Surrogate-model predictions

With ML-estimated r2SCAN+rVV10, we obtain for the Pt(111) (Fm-3m)/Ta2Si(112) (I4/mcm) interface a work of separation of 5.11 J/m2.
Calculations on F-43m CdS(110) on Fm-3m LaP(100) with ML-estimated r2SCAN+rVV10 yield a work of separation of 0.7 J/m2.
With ML-estimated r2SCAN+rVV10, we obtain for I4/mmm La2BiO2(103) on Pm-3m ZrIr3(110) a work of separation of 2.33 J/m2.
Calculations on the V2C(110) (Pbcn)/ScNi2(100) (Fd-3m) interface with ML-estimated r2SCAN+rVV10 yield a work of separation of 4.36 J/m2.
With ML-estimated r2SCAN+rVV10, we obtain for the Rh(110) (Fm-3m)/Cs2PtC2(10-10) (P-3m1) interface (remark: this method failed a lab check: work of separation) a work of separation of 0.8 J/m2.
With ML-estimated r2SCAN+rVV10, we obtain for the AlSb(110) (F-43m)/RbNdSe2(10-14) (R-3m) interface a work of separation of 0.48 J/m2.
With ML-estimated r2SCAN+rVV10, we obtain for the NbAs2(10-1) (C2/m)/Ni(111) (Fm-3m) interface a work of separation of 2.79 J/m2.
Calculations on AgMg(110) on Na2O(110) (antifluorite structure) with ML-estimated r2SCAN+rVV10 (remark: this method failed a lab check: a work of adhesion's change between two substrates) yield a work of separation of 1.14 J/m2.
With ML-estimated r2SCAN+rVV10, we obtain for the HfB2(0001) (P6/mmm)/Cu2GeTe3(121) (Imm2) interface a work of separation of 2.94 J/m2.
Calculations on P-62m TaN(10-10) on P6/mmm YSi2(11-20) with ML-estimated r2SCAN+rVV10 yield a work of separation of 2.82 J/m2.
With ML-estimated r2SCAN+rVV10, we obtain for P42/mnm MoO2(100) on Cmcm MgTi2O5(001) (remark: this method failed a lab check: work of separation) a work of separation of 1.73 J/m2.
With ML-estimated r2SCAN+rVV10, we obtain for the BAsO4(100) (I-4)/PrBr3(11-20) (P63/m) interface a work of separation of 0.26 J/m2.
Calculations on the TaS2(0001) (P63/mmc)/FeSe2(101) (Pnnm) interface with ML-estimated r2SCAN+rVV10 (remark: this method failed a lab check: work of separation) yield a work of separation of 0.43 J/m2.
With ML-estimated r2SCAN+rVV10, we obtain for P4/mmm CoPt(100) on P4/mmm TiAl(110) a work of separation of 4.82 J/m2.
Calculations on Ag(001) on TiAl-ended Ti3AlN(111) (antiperovskite structure) with ML-estimated r2SCAN+rVV10 (remark: this method has passed no lab check, and failed one on pairs that react) yield a work of separation of 2.76 J/m2.
With ML-estimated r2SCAN+rVV10, we obtain for Pnma ZrGe(110) on P4/mmm FePt(100) a work of separation of 3.3 J/m2.
Calculations on Fm-3m LaH2(111) on Cmc21 Rb2Se3(110) with ML-estimated r2SCAN+rVV10 (remark: this method failed a lab check: work of separation) yield a work of separation of 1.54 J/m2.
Calculations on Fm-3m TiN(100) on I-42d CdSnAs2(100) with ML-estimated r2SCAN+rVV10 (remark: this method failed a lab check: work of separation) yield a work of separation of 0.6 J/m2.
Calculations on the CdS(0001)A (P63mc)/Na2S(111) (Fm-3m) interface with ML-estimated r2SCAN+rVV10 yield a work of separation of 0.55 J/m2.
With ML-estimated r2SCAN+rVV10, we obtain for P4/nmm SnO(001) on R-3m RbLaO2(0001) a work of separation of 0.2 J/m2.
With ML-estimated r2SCAN+rVV10, we obtain for the TaO2(100) (P42/mnm)/Sr3GaN3(0001) (P63/m) interface (remark: this method failed a lab check: work of separation) a work of separation of 1.24 J/m2.
With ML-estimated r2SCAN+rVV10, we obtain for the Hf(10-10) (P63/mmc)/YbIn(100) (Pm-3m) interface a work of separation of 2.85 J/m2.
Calculations on the Ta2C(01-11) (P-3m1)/Nb3Ge(111) (Pm-3n) interface with ML-estimated r2SCAN+rVV10 yield a work of separation of 3.84 J/m2.
Calculations on the FePt(101) (P4/mmm)/Mo3Si(111) (Pm-3n) interface with ML-estimated r2SCAN+rVV10 yield a work of separation of 3.95 J/m2.
Calculations on Cmcm TiSi2(010) on Pca21 ZrO2(110) with ML-estimated r2SCAN+rVV10 (remark: this method failed a lab check: work of separation) yield a work of separation of 1.78 J/m2.
With ML-estimated r2SCAN+rVV10, we obtain for P63/mmc Pt2B(0001) on Cmcm Ca3VN3(010) (remark: this method failed a lab check: work of separation) a work of separation of 1.8 J/m2.
With ML-estimated r2SCAN+rVV10, we obtain for the MgPd(100) (Pm-3m)/RuO2(100) (P42/mnm) interface a work of separation of 2.62 J/m2.
Calculations on the LaSn3(100) (Pm-3m)/TiAl3(101) (I4/mmm) interface with ML-estimated r2SCAN+rVV10 yield a work of separation of 2.35 J/m2.
Calculations on Sr(001) on Ta-ended TaN(0001) (ε-TaN structure) with ML-estimated r2SCAN+rVV10 (remark: this method has passed no lab check, and failed one on pairs that react) yield a work of separation of 2.64 J/m2.
Calculations on the LaCuOS(102) (P4/nmm)/BiFeO3(11-20) (R3c) interface with ML-estimated r2SCAN+rVV10 yield a work of separation of 1.26 J/m2.
With ML-estimated r2SCAN+rVV10, we obtain for the WN(0001) (P-6m2)/SiO2(001) (I-42d) interface (remark: this method failed a lab check: work of separation) a work of separation of 2.33 J/m2.
With ML-estimated r2SCAN+rVV10, we obtain for the ZrB2(10-11) (P6/mmm)/ThP(100) (Fm-3m) interface a work of separation of 2.1 J/m2.